Compound	Space group	Case	Theory	Remark	Result
(10-1)-oriented Ti3Co2Ga4 surface	C2/m, No. 12	-	ML-r2SCAN+rVV10	-	work function 4.25 eV
SiCaON glass (33.7 at.% Si, 2.2 at.% Ca, 53.2 at.% O and 10.9 at.% N)	-	-	ML-r2SCAN+rVV10	a learned potential made the glass	density (d) 2.44 g cm⁻³
zinc indium gallium germanium oxide glass (In/(Zn+In+Ga+Ge) = 0.31, Ga/(Zn+In+Ga+Ge) = 0.16, Ge/(Zn+In+Ga+Ge) = 0.12)	-	-	ML-DFT-r2SCAN	a learned potential made the glass	static relative permittivity 13.3
KTa0.5Nb0.5O3–YSc0.25In0.75O3 heterointerface (substrate: LaScO3(001))	-	-	an ML model of a dielectric-dependent hybrid + spin-orbit coupling	this method failed a lab check	VBO (KTa0.5Nb0.5O3 relative to YSc0.25In0.75O3) 0.16 eV
C5H5CoN2S2	P21/c, No. 14	-	ML-r2SCAN+rVV10	-	estimated Eg 1.46 eV
CsSrCaYTe4	R3m, No. 160	neutral vacancy on the tellurium sublattice (V_Te), Te-rich conditions	ML-r2SCAN+rVV10	-	E_f 4.35 eV
Ag5Sn10Se8S12	Fd-3m, No. 227	-	ML-DFT-HSE06	-	estimated Eg 0.00 eV
Al0.875Ga0.125As0.6875P0.3125/GaAs on AlAs0.25Sb0.75(001)	-	-	ML-HSE06 + spin-orbit coupling	this method failed a lab check	VBO (Al0.875Ga0.125As0.6875P0.3125 relative to GaAs) -0.51 eV